Predictions of a model fitted to DFT:

| compound | space group | case | method | remark | result |
|---|---|---|---|---|---|
| LaTi3Te3IrAu3 (100) | Pc, no. 7 | - | ML-r2SCAN+rVV10 | - | work function 4.0 eV |
| Sr-Mg-Ga compound SrMg2Ga2 | P4/nmm, no. 129 | - | ML-r²SCAN | - | bulk modulus 43 GPa |
| Dy3Y3CoSn3As3O24 | P-3 | - | ML-r2SCAN+rVV10 | - | formation energy -2.6 eV/atom |
| La2NbO4Br3 | Pmmn | - | ML-r²SCAN | - | electron effective mass 4 m_e |
| zirconium gallium phosphide (Zr2GaP) | Cmcm, no. 63 | (111) face | ML-r²SCAN | - | work function 4.0 eV |
| Ti2Pd3 on c-BN(001) | - | - | ML-r²SCAN | - | interface energy 2.9 J/m² |
| I4/mmm NbGa3(001) on Amm2 BaTiO3(100), fit 2 | - | - | ML-r2SCAN+rVV10 | this method failed a lab check | work of separation 1.8 J/m² |
| AgSCN | Pnnm | - | ML-r²SCAN | without LO-TO splitting | highest zone-center phonon 2193 cm-1 |
| Ga-Fe-Ni-Mo compound Ga2Fe3Ni16Mo3 | P312, no. 149 | - | ML-r²SCAN | - | shear modulus 92 GPa |
| Ba-Ac-Cu compound BaAcCu4 | C2/m, no. 12 | (100) face | ML-r²SCAN | - | surface energy 0.7 J/m2 |
| Si1−xGex (x = 0.4375)–InxAl1−xP (x = 0.25) heterointerface, (001) orientation, at the in-plane lattice constant of Si0.21875Ge0.78125 | - | - | ML-HSE06 + SOC | this method failed a lab check | hole barrier from the first layer into the second 0.9 eV |
| Zn-Ga-Ag compound Zn7GaAg8 | P42/mcm, no. 132 | - | ML-r2SCAN, quasi-harmonic to first order | - | mean linear thermal expansion at 300 K by r2SCAN 23 10⁻⁶/K |